# Predictions of a model fitted to DFT for real and hypothetical materials

## cubic BaF₂ (110)/rhombohedral Sb₂Te₂Se (0001) interface
ML-r2SCAN+rVV10 with HSE06 band edges results
E_c(film) - E_c(substrate): 4.94 eV

## cubic LaP (100)/tetragonal Sr₂TiO₄ (001) interface
ML-r2SCAN+rVV10 with HSE06 band edges results
E_c(film) - E_c(substrate): -0.68 eV

## hexagonal InN (101̄0)/cubic HfO₂ (111) interface
ML-r2SCAN+rVV10 with HSE06 band edges results
E_c(film) - E_c(substrate): -3.11 eV

## scheelite HfGeO₄ (001)/cubic GaN (100) interface, lattice match 2
ML-r2SCAN+rVV10 with HSE06 band edges results
E_c(film) - E_c(substrate): 1.29 eV

## B3 BeTe (111)A/hexagonal CdSe (101̄0) interface
ML-r2SCAN+rVV10 with HSE06 band edges results
E_c(film) - E_c(substrate): 1.78 eV

## Th3P4-type Th₃Sb₄ (110)/cubic K₂Se (111) interface
ML-r2SCAN+rVV10 with HSE06 band edges results
E_c(film) - E_c(substrate): -1.25 eV

## cubic BaZrO₃ (110)/tetragonal Sr₂ZnN₂ (001) interface
ML-r2SCAN+rVV10 with HSE06 band edges results
E_c(film) - E_c(substrate): -0.17 eV

## tetragonal Bi₂OS₂ (001)/rhombohedral Al₂O₃ (011̄2) interface
ML-r2SCAN+rVV10 with HSE06 band edges results
E_c(film) - E_c(substrate): -4.90 eV